# Approximate values from a learned model for possibly hypothetical materials (not calculations)

BaNb7O9(001) (P4/mmm)/CaMg2As2(10-11) (P-3m1) contact by ML-r2SCAN+rVV10 with HSE06 band edges (remark: this method failed a lab check) → Φ_Bn 1.22 eV
Zr2HfO6 (P2_1/c, no. 14) by ML-DFT-r2SCAN → estimated energy gap 4.30 eV
1L-PtSe2/Rh(110) by ML-r2SCAN+rVV10 → unrelaxed W_sep 1.98 J/m^2
film of YP(100) (Fm-3m) on KAgO(101) (I4/mmm) by ML-r2SCAN+rVV10 (remark: this method failed a lab check) → work per unit area to separate the interface into two free surfaces 0.68 J/m^2
Ca0.5Pb0.5Zr0.5Sn0.5O3/BaZrO3 interface grown on SrZr0.75Sn0.25O3(001) by an ML model of a dielectric-dependent hybrid + spin-orbit coupling (remark: this method failed a lab check) → CBO (second layer − the first layer) -0.35 eV
WNiCa2O6 (P-1, no. 2), (0 1 -1) facet by ML-DFT-r2SCAN → ionization potential 5.57 eV
ReCs3O5 (R-3m, no. 166) by ML-r2SCAN0 → ε_s 8.9
Pt3S4 (R-3m, no. 166), (11-23) facet by ML-vdW-DF-cx → γ_surf 0.73 J/m^2
InCu2TeS2 (Cc, no. 9), (2 2 1) facet by ML-r2SCAN+rVV10 → γ_surf 0.56 J/m^2
Bi7SnO (R32), (21-31) surface by ML-DFT-r2SCAN → work function φ 4.08 eV
amorphous SiO2/HfO2 interface modified by an oxide layer of 75 at.% Al and 25 at.% Nd on a cation basis by ML-DFT-r2SCAN (remark: a learned potential made the glass; this method failed a lab check; the HfO2 is largely crystalline) → V_th shift -0.125 V
YGaTe2 (Pmc21) by ML-r2SCAN+rVV10 → E_f -1.09 eV per atom
Na4Sr4Sb3As9Ru12 (P3m1, no. 156) by ML-r2SCAN+rVV10 → estimated energy gap 0.00 eV
As4Ge3O12 (I-43d, no. 220), (1 1 0) facet by ML-DFT-r2SCAN → ionization potential 6.83 eV
K(110)–LaOBr(001) interface by ML-r2SCAN+rVV10 with HSE06 band edges → Φ_Bn 0.28 eV
WIr3/O-terminated diamond(001) by ML-r2SCAN with HSE06 band edges (remark: this method failed a lab check) → Φ_Bn 3.26 eV
Cu2YGdO4 (P-3m1, no. 164) by ML-DFT-r2SCAN → high-frequency dielectric constant ε_∞ (r2SCAN) 4.63
W4Mo3NiTlLu3O24 (P-31c, no. 163) by ML-DFT-HSE06 → estimated energy gap 2.24 eV
RhIr3Cu3Sc4 (P-6, no. 174) by ML-DFT-r2SCAN → plasma frequency 3.34 eV
CoAsS(010) (Pca2_1)/AgAlO2(10-10) (P6_3/mmc) heterointerface by ML-r2SCAN+rVV10 with HSE06 band edges → VBO (film − the substrate) 0.60 eV
AlZnCdSbTe2 (Cm, no. 8) by ML-DFT-HSE06 → estimated energy gap 1.83 eV
monolayer Bi2Se3 on Cu(110) by ML-r2SCAN+rVV10 with HSE06 band edges (remark: this method failed a lab check) → Φ_Bn -0.81 eV
Ge1−xSnx (x = 0.125)/Si1−xGex (x = 0.5625) interface grown on Si0.955Ge0.045(110) by ML-HSE06 + spin-orbit coupling (remark: this method failed a lab check) → CBO (second layer − the first layer) 0.24 eV
Cr(110)–SrO(110) interface by ML-r2SCAN+rVV10 (remark: this method failed a lab check) → reversible work per unit area to separate the interface into two free surfaces 1.84 J/m^2